Predictions of a model fitted to DFT for real and hypothetical materials:

ML-r²SCAN+rVV10 run on NiSi2(110)–monolayer α-In2Se3 (tetrahedral In down) interface finished: work per unit area to rigidly separate the interface = 0.33 J/m²
ML-r²SCAN+rVV10 run on Fe(100)–monolayer PtS2 interface finished: work per unit area to rigidly separate the interface = 3.29 J/m²
ML-r²SCAN+rVV10 run on monolayer WSSe (S side down) on Co(0001) finished: work per unit area to rigidly separate the interface = 1.12 J/m²
ML-r²SCAN+rVV10 run on monolayer ZrSe3 on Mg(0001) finished: work per unit area to rigidly separate the interface = 1.63 J/m²